Estimates for ideal, clean interfaces

Q: What does estimated r2SCAN+rVV10 give for Ga(010) on TaSi2(0001) (C40 structure) (remark: this method has passed no lab check, and failed one on pairs that react)?
A: The ideal work of separation is 2.5 J m⁻².

Task: estimate the estimated r2SCAN+rVV10 result for tetragonal CuAl2(110) grown on trigonal BaMg2P2(0001) (remark: this method failed a lab check: work of separation).
Answer: ideal work of separation 1.1 J m⁻²